Machine-learning estimates, not calculations

wurtzite AlN, Sr_Al-Ni_i complex by ML-predicted HSE06 (remark: shallow levels aren't counted) -> 0/-1 level relative to the VBM 3.27 eV
cubic diamond (C), Zn at a site normally held by C and O on the C sublattice on neighbouring sites by surrogate HSE06 -> energy lowering upon pairing, O_C(0) + Zn_C(-1) → O_C–Zn_C(-1) 5.29 eV
HfSiO4 (space group I41/amd), +3 state of Nb_int, zircon-type by estimated r2SCAN -> diffusion barrier 0.63 eV
bulk 2H-WS2, Fe on W's site next to La on W's site by ML-predicted HSE06 -> binding energy with pair and constituents neutral 0.5 eV
α-Al2O3 (space group R-3c), Y_Al substitution beside substitutional Ta on the Al sublattice by surrogate HSE06 (remark: shallow levels aren't counted) -> E_C − ε(+1/0) 2.42 eV
zircon-type ZrSiO4, B_Si-Sn_Zr complex by ML-HSE06 (remark: shallow levels aren't counted) -> thermodynamic charge transition level (+1/0) from the valence band 0.55 eV
ZrO2, Sb interstitial in the +5 charge state, tetragonal by ML-estimated r2SCAN -> migration barrier 2.93 eV
bulk 2H-MoS2, single C atom replacing Mo paired with one B atom in place of a host Mo atom at nearest-neighbour distance by surrogate HSE06 (remark: shallow levels aren't counted) -> (-2/-3) level measured from the valence band maximum 0.9 eV